Surrogate-model predictions:

formula & space group & method & remark & result \\
\hline
Al0.3125Ga0.6875Sb/GaAs0.4375Sb0.5625 on GaSb(110) & - & ML-HSE06 with spin–orbit coupling & this method failed a lab check & CBO (GaAs$_{0.4375}$Sb$_{0.5625}$ − Al$_{0.3125}$Ga$_{0.6875}$Sb) -0.8 eV \\
ML GaSe contacted by VTe$_{2}$ & - & ML-r2SCAN+rVV10 with HSE06 band edges & this method failed a lab check & φ$_{Bn}$ 1.4 eV \\
melt-quenched amorphous Ge$_{30}$Sb$_{27}$Te$_{43}$ & - & an ML model of a learned potential & - & ρ$_{mass}$ 5.7 g/cm³ \\
Li$_{3}$Gd$_{2}$YTh$_{2}$Bi$_{6}$ & Pmm2 & ML-r²SCAN & - & predicted energy band gap 0.0 eV \\
Si$_{7}$Se$_{12}$S$_{2}$ & I-4 & ML-HSE & - & ε$_{inf}$ 4.1 \\
ScBe3As3 & R-3 & ML-r²SCAN & - & m$_{e}$* 0.5 m0 \\
Ba2SrPt & Pnna & ML-HSE & - & predicted energy band gap 0.0 eV \\
(110)-oriented metallic rhodium surface & Pm-3n & ML-r²SCAN & - & surface formation energy 2.5 J/m^2 \\